Estimates, from a fitted model

For each compound: ML-estimated formation enthalpy [eV/atom]; ML-estimated melting point [kelvin]
Cs2NaAlCl6 | -2.22 810
Be$_{2}$Cl$_{13}$Gd$_{3}$ | -2.32 800
Al$_{2}$O$_{18}$Si$_{5}$Sr$_{2}$Zn$_{3}$ | -3.04 1700
K$_{0.98}$Cs$_{0.02}$Cl | -2.27 1000
GdCu3 (Pm-3m) | -0.15 1200
Cl$_{2}$CuI$_{2}$Mg | -1.12 640
DyNO$_{2}$Sn | -2.19 2000
Te$_{8}$V$_{5}$ | -0.49 1300
P$_{2}$Se | -0.14 680
Nb$_{2}$Ti | -0.03 2000
DyNiSi4 | -0.55 1500
Eu$_{2}$K$_{2}$O$_{7}$Se | -2.42 1500
B$_{4}$Cu$_{3}$O$_{14}$P$_{2}$ | -2.16 1300
Na4HgS3 | -1.03 1100
N$_{6}$Y | -0.04 860
Sb$_{3}$Tc | -0.13 1300
Hf$_{3}$Sn | -0.39 2100
Er$_{2}$Li$_{12}$O$_{18}$Se$_{3}$ | -2.20 1200
I$_{4}$Mn | -0.43 620
NiP$_{4}$ | -0.31 1200
O0.05Cl0.95 | -0.15 200
Ge$_{2}$N$_{6}$Sr$_{5}$ | -0.83 1600
ScS5 (P6/mmm) | -0.92 750
CaN | -0.83 1500